These calculated values have been blurred a little, so none is exact.

For reference, the approximate PBE0 binding energy E$_{b}$ (Sr$_{Hf}^{0}$ + Ta$_{Hf}^{+}$ ⇌ (Sr$_{Hf}$-Ta$_{Hf}$)$^{+}$, energy released on pairing) for a Ta-for-Hf substitution adjacent to a Sr-for-Hf substitution in monoclinic hafnium(IV) oxide (remark: the host may rearrange around Sr_Hf–Ta_Hf(+1); the host may rearrange around Sr_Hf(0)) is -0.41 eV.
Result for the H interstitial adjacent to a vacancy on the N sublattice in aluminium nitride, approximate r²SCAN level, binding energy E$_{b}$ (V$_{N}^{-}$ + H$_{i}^{-}$ ⇌ (V$_{N}$-H$_{i}$)$^{2-}$, energy released on pairing): about 0.64 eV.
Within approximate HSE06, the binding energy E$_{b}$ (E$_{F}$ at midgap, energy released on pairing) for an O-for-N substitution adjacent to a Li-for-Ga substitution in gallium mononitride comes to 1.33 eV.
Method: approximate r²SCAN; property: binding energy E$_{b}$ (Ta$_{Sn}^{+}$ + V$_{Sn}^{3-}$ ⇌ (Ta$_{Sn}$-V$_{Sn}$)$^{2-}$, energy released on pairing); structure: a vacancy on the Sn sublattice adjacent to a Ta-for-Sn substitution in rutile tin(IV) oxide (P4$_{2}$/mnm, tetragonal) (remark: Ta_Sn–v_Sn can rearrange into a lower defect; v_Sn can rearrange into a lower defect); value: about 2.89 eV.
For the binding energy E$_{b}$ (Fermi level at the host's own trapped hole's level, energy released on pairing) of a Zr-for-In substitution adjacent to an Al-for-In substitution in bixbyite diindium trioxide (Ia$\bar{3}$, cubic), approximate HSE06 yields -0.44 eV.
Here the binding energy E$_{b}$ (E$_{F}$ at midgap, energy released on pairing) for the H interstitial adjacent to a Ca-for-Zr substitution in monoclinic zirconium(IV) oxide is given by approximate HSE06 as about 1.19 eV.
